Properties predicted by machine learning for materials that may not exist (not calculations).

Task: estimate the ML-r²SCAN result for tetragonal Ta<sub>8</sub>Al<sub>4</sub>Si<sub>7</sub>Ni [I4<sub>1</sub>md].
Answer: solar absorptance of an opaque sample 45.6 %

Task: estimate the ML-r2SCAN+U shifted to the HSE06 gap result for monoclinic HfTaO<sub>4</sub> [P2/c].
Answer: direct absorption edge (α = 1 μm⁻¹) 1.56 eV

Task: estimate the ML-r²SCAN result for ScCo2Si3 [Pmma].
Answer: longitudinal sound velocity v<sub>L</sub> 7.66 km s⁻¹

Q: What does ML-r²SCAN give for orthorhombic Ti<sub>6</sub>NbGa<sub>5</sub> [Cmmm]?
A: The C<sub>12</sub> is 50 GPa.

Q: What does ML-r2SCAN shifted to the HSE06 gap give for monoclinic GeB<sub>2</sub>O<sub>5</sub> [C2]?
A: The direct absorption edge (α = 10 μm⁻¹) is 7.91 eV.

Task: estimate the ML-r2SCAN+rVV10 result for triclinic NpSe<sub>2</sub>BrCl [P-1].
Answer: c-axis hole effective mass 6.2 m0

Q: What does ML-r2SCAN+rVV10 and r2SCAN give for orthorhombic SnMoTeO<sub>6</sub> [P2<sub>1</sub>2<sub>1</sub>2]?
A: The maximum effective transverse piezoelectric stress constant of a clamped thin film is 0.53 C/m2.

Q: What does ML-r²SCAN give for PtHf4S8 [C2/m]?
A: The lowest principal unscreened plasma frequency is 1.10 eV.